Surrogate-model predictions

Task: estimate the estimated r²SCAN+rVV10 result for P63/mmc Co(0001) on Pa-3 RuTe2(111) (remark: this method failed a lab check: work of separation).
Answer: work of separation 2.1 J m-2

Task: estimate the estimated r²SCAN+rVV10 result for P63/mmc Cr2AlC(0001) on Cc Cu2SiS3(010) (remark: this method failed a lab check: work of separation).
Answer: work of separation 3.1 J m-2

Q: What does estimated r²SCAN+rVV10 give for a film of Fd-3m ZrW<sub>2</sub>(110) on R-3c LaCuO<sub>3</sub>(11-20)?
A: The work of separation is 6 J m-2.

Q: What does estimated r²SCAN+rVV10 give for a film of P-3m1 CaZn<sub>2</sub>P<sub>2</sub>(0001) on Fm-3m HfO<sub>2</sub>(111)?
A: The work of separation is 0.5 J m-2.